{"formula": "non-crystalline 55SiO2–28CaO–17SrO (mol%)", "xc": "ML-DFT (r2SCAN)", "remark": "a learned potential made the glass", "static relative permittivity": 8.3}
{"formula": "β-In0.5Ga1.5O3/β-In0.25Ga1.75O3 on β-Al0.5Ga1.5O3(−201)", "xc": "an ML model of a dielectric-dependent hybrid + spin-orbit coupling", "remark": "this method failed a lab check", "conduction band discontinuity ΔE_c (positive if higher in the second layer) [eV]": 0.14}
{"formula": "film of Ru(0001) on rhenium trioxide-type ReO3(110)", "xc": "ML-r²SCAN+rVV10", "remark": "this method failed a lab check", "ideal work of separation [J/m²]": 1.47}
{"formula": "NaSmP4O12", "sg": "P21/c", "xc": "ML-DFT (r2SCAN)", "formation enthalpy [eV atom⁻¹]": -2.66}
{"formula": "Cu2HgSiTe2Se2", "sg": "C2, no. 5", "case": "N-on-Te substitution, in the growth that favours it most", "xc": "ML-r²SCAN+rVV10 with HSE06 band edges", "remark": "further charges may be stable", "formation energy (E_F = E_g/2) [eV]": 3.21}
{"formula": "a-Fe73Ni14B13", "xc": "ML-DFT (r2SCAN)", "remark": "a learned potential made the glass", "formation energy relative to the pure elements [eV atom⁻¹]": 0.05}
{"formula": "Fr2MgHF3", "sg": "Cm", "xc": "ML-hybrid DFT (HSE06)", "estimated bandgap [eV]": 5.42}
{"formula": "non-crystalline 65.8SnO2–23.5P2O5–10.7Ga2O3 (mol%)", "xc": "ML-r²SCAN+rVV10", "remark": "a learned potential made the glass", "density ρ [g/cm^3]": 4.75}
{"formula": "amorphous Ti0.6Al0.4O1.8 on InAlAs2", "xc": "ML-r²SCAN with hybrid band edges", "remark": "a learned potential made the glass; this method failed a lab check", "electron injection barrier [eV]": 0.72}
{"formula": "a-SiO2/a-HfO2 (oxide layer: 75% B + 25% Ge)", "xc": "ML-DFT (r2SCAN)", "remark": "a learned potential made the glass; this method failed a lab check; the HfO2 is largely crystalline", "V_th shift [V]": -0.151}
{"formula": "rhombohedral B6P(10-11) contacted by hexagonal Ru(10-10)", "xc": "ML-r²SCAN+rVV10 with HSE06 band edges", "remark": "this method failed a lab check", "Φ_Bn [eV]": 1.51}
{"formula": "Sc2HfS5", "sg": "Cmcm, no. 63", "case": "interstitial S (S_i) diffusion, path: the easiest", "xc": "ML-r²SCAN+rVV10 on a learned potential's paths", "diffusion energy barrier [eV]": 0.78}
{"formula": "BaCa4Au2", "sg": "P21/m", "xc": "ML-DFT (r2SCAN)", "bare plasma frequency ω_pl [eV]": 2.32}
{"formula": "La4SnTe3", "sg": "Cmmm", "xc": "ML-rVV10", "estimated bandgap [eV]": 0.00}
{"formula": "Ba5SnRu2WO13", "sg": "P63/mmc, no. 194", "xc": "ML-DFT (r2SCAN)", "compression modulus [GPa]": 126}
{"formula": "CsSb3O(PO4)(P2O7)2", "sg": "Cm, no. 8", "xc": "ML-r²SCAN+U", "m_h* [m_0]": 4.3}
{"formula": "tetragonal ZnGeP2(110) contacted by orthorhombic Ti6Ge5(010)", "xc": "ML-r²SCAN+rVV10 with HSE06 band edges", "remark": "this method failed a lab check", "Φ_Bn [eV]": 1.04}
{"formula": "non-crystalline Ge26Si15Se59", "xc": "ML-r²SCAN+D3", "remark": "a learned potential made the glass", "energy of formation (E_form) [eV atom⁻¹]": -0.25}
{"formula": "NbV3O8", "sg": "Cm, no. 8", "xc": "ML-r²SCAN+U", "remark": "without LO-TO splitting", "highest phonon wavenumber at q = 0 (without LO–TO splitting) [cm⁻¹]": 897}
{"formula": "C22H16N2O12", "sg": "P-1", "xc": "ML-r²SCAN+rVV10", "m_h* [m_0]": 10.4}
{"formula": "Cmcm ZrSi2(001) on F-43m ScAuSn(110)", "xc": "ML-r²SCAN+rVV10", "remark": "this method failed a lab check", "ideal work of separation [J/m²]": 2.17}
{"formula": "Al0.0625Ga0.9375As0.3125P0.6875/GaAsP (P content 87.5%) heterojunction, pseudomorphic on AlAs0.1875P0.8125(110)", "xc": "ML-HSE06 + spin-orbit coupling", "remark": "this method failed a lab check", "valence band discontinuity ΔE_v (positive if higher in the first layer) [eV]": 0.06}
{"formula": "LiTiHF6", "sg": "P1, no. 1", "xc": "ML-DFT (r2SCAN)", "estimated bandgap [eV]": 5.24}
{"formula": "hexagonal Ho(10-10)/orthorhombic LaYO3(110)", "xc": "ML-r²SCAN+rVV10", "remark": "this method failed a lab check", "ideal work of separation [J/m²]": 1.83}
{"formula": "Si2N2Te", "sg": "P1, no. 1", "xc": "ML-DFT (r2SCAN)", "electron band mass [m_0]": 0.55}
{"formula": "Y2Nb3Ge7SbW2", "sg": "Pbcm, no. 57", "xc": "ML-DFT (r2SCAN)", "bare plasma frequency ω_pl [eV]": 2.24}
{"formula": "ScGa on BP(110)", "xc": "ML-r²SCAN with HSE06 band edges", "remark": "this method failed a lab check", "Φ_Bn [eV]": 1.25}
{"formula": "non-crystalline 55Al2O3–31ZrO2–14MgO (mol%)", "xc": "ML-r²SCAN+rVV10", "remark": "a learned potential made the glass", "density ρ [g/cm^3]": 3.72}
{"formula": "non-crystalline 53.4Ta2O5–16.1Y2O3–30.5HfO2 (mol%)", "xc": "ML-r²SCAN with HSE06's shift", "remark": "a learned potential made the glass; this method failed a lab check", "estimated Tauc optical gap [eV]": 4.81}
{"formula": "YTeF", "sg": "P3m1, no. 156", "xc": "ML-DFT (r2SCAN)", "optical dielectric constant calculated with r2SCAN": 6.17}
{"formula": "Mg2MnSi2Se7", "sg": "P32, no. 145", "xc": "ML-r²SCAN+rVV10", "mean κ_lat at 300 K with no phonon–isotope scattering (r2SCAN phonon BTE) [W/(m K)]": 2.61}
{"formula": "Li4ThMg3ZnO8(015)", "sg": "Pmm2, no. 25", "xc": "ML-DFT (r2SCAN)", "E_vac − E_VBM [eV]": 4.58}